Properties predicted by machine learning for materials that may not exist (not calculations):

Task: estimate the ML-HSE06 result for the (10-1) surface of La2Se2O (C2/m) (from the bulk band edges).
Answer: IP 5.60 eV

Q: What does ML-HSE06 give for the (510) surface of Pt5Be8Ba12Se30 (C2/m) (from the bulk band edges)?
A: The IP is 5.32 eV.

Task: estimate the ML-HSE06 result for the (111) surface of Po2MnTiO6 (Fm-3m) (from the bulk band edges).
Answer: IP 5.06 eV

Task: estimate the ML-HSE06 result for the (01-12) surface of SrCo2As2O8 (R-3) (from the bulk band edges).
Answer: IP 7.10 eV

Task: estimate the ML-HSE06 result for the (101) surface of RbNaN2H4 (Pnma) (from the bulk band edges).
Answer: IP 4.05 eV

Task: estimate the ML-HSE06 result for the (101) surface of B2CO (Pm) (from the bulk band edges).
Answer: IP 6.48 eV

Q: What does ML-HSE06 give for the (11-20) surface of MgPtO3 (R3c) (from the bulk band edges)?
A: The IP is 7.90 eV.

Q: What does ML-HSE06 give for the (10-1) surface of Zn2As2O7 (P2_1/c) (from the bulk band edges)?
A: The IP is 9.07 eV.

Q: What does ML-HSE06 give for the (010) surface of K3GaAs2 (P21/c) (from the bulk band edges)?
A: The IP is 2.75 eV.

Q: What does ML-r2SCAN give for the (111) surface of HgNa2F6 (Pnnm) (from the bulk band edges)?
A: The IP is 8.58 eV.

Q: What does ML-HSE06 give for the (10-1) surface of Sr5CaTe6 (C2/m) (from the bulk band edges)?
A: The IP is 4.89 eV.

Task: estimate the ML-HSE06 result for the (110) surface of EuY2O4Br (P4/mmm) (from the bulk band edges).
Answer: IP 6.38 eV

Task: estimate the ML-r2SCAN+rVV10 result for the (100) surface of CaS3 (Aea2) (from the bulk band edges).
Answer: IP 4.70 eV

Task: estimate the ML-r2SCAN result for the (041) surface of Ta2Ni3O8 (Pbam) (from the bulk band edges).
Answer: IP 6.63 eV

Q: What does ML-HSE06 give for the (10-2) surface of Pb2AlF7 (P21/c) (from the bulk band edges)?
A: The IP is 8.48 eV.

Task: estimate the ML-HSE06 result for the (111) surface of Zr7Li14Sr15AsSe38 (Pm) (from the bulk band edges).
Answer: IP 5.02 eV

Q: What does ML-HSE06 give for the (100) surface of BaCa2Si2O7 (P-42_1m) (from the bulk band edges)?
A: The IP is 7.53 eV.

Task: estimate the ML-HSE06 result for the (001) surface of SOF2 (P21) (from the bulk band edges).
Answer: IP 9.25 eV

Q: What does ML-HSE06 give for the (10-1) surface of Sn12Lu4Sr3Te15S6 (P-1) (from the bulk band edges)?
A: The IP is 4.59 eV.

Q: What does ML-r2SCAN+rVV10 give for the (11-20) surface of GaSb (P6_3mc) (from the bulk band edges)?
A: The IP is 4.54 eV.

Task: estimate the ML-HSE06 result for the (11-1) surface of ZrOF2 (P2_1/c) (from the bulk band edges).
Answer: IP 9.24 eV

Q: What does ML-HSE06 give for the (001) surface of Ag2HfSe3 (P21/m) (from the bulk band edges)?
A: The IP is 5.62 eV.

Q: What does ML-HSE06 give for the (001) surface of TiFeF6 (C2) (from the bulk band edges)?
A: The IP is 6.99 eV.

Q: What does ML-HSE06 give for the (010) surface of Fe3Ca2O8 (C2/m) (from the bulk band edges)?
A: The IP is 6.35 eV.